FrGaSiO4 in Pna21 by ML-r²SCAN => static dielectric constant ε0 7.4
AcTaO4 in Pca21 by ML-r²SCAN => static dielectric constant ε0 41.6
Li3BP2O8 in C2/c by ML-r²SCAN => static dielectric constant ε0 5.85
Hf(SeO3)2 in P21/c by ML-r²SCAN => static dielectric constant ε0 12.2
Tl2Te2O7 in Aea2 by ML-r2SCAN+U and HSE06 => static dielectric constant ε0 25.4
Ag2TiGeO5 in Cmc21 by ML-PBE0 => static dielectric constant ε0 24.1
Ba2AlTaN4 in I-4 by ML-HSE06 => static dielectric constant ε0 17.1
Ga3O3(PO4) in R3m by ML-r²SCAN => static dielectric constant ε0 9.1
Ba2Mo3O10 in C2/m by ML-r2SCAN+U and HSE06 => static dielectric constant ε0 41.6
Y2GeO5 in C2/c by ML-r²SCAN => static dielectric constant ε0 11.1
Ag2Ge3Mo4O17 in P-1 by ML-r²SCAN => static dielectric constant ε0 14.9
Sr2Ti7O16 in R-3 by ML-PBE0 => static dielectric constant ε0 83